OK so Ba0.0199Sr0.9767Te has an ML-estimated electron affinity EA of 2.4 eV.